Surrogate-model predictions

Calculations on Be at the Hf position next to S at the O position in monoclinic hafnium oxide with ML-predicted HSE yield a binding energy (energy released on pairing) for Be$_\text{Hf}$ (q = 0) + S$_\text{O}$ (q = +6) -> (Be$_\text{Hf}$-S$_\text{O}$) (q = +6) of 4.98 eV.
Calculations on P at the O position next to Si at the Ga position in monoclinic gallium oxide with surrogate HSE yield a binding energy (energy released on pairing) for P$_\text{O}$ (q = +1) + Si$_\text{Ga}$ (q = +1) -> (P$_\text{O}$-Si$_\text{Ga}$) (q = +2) of -0.6 eV.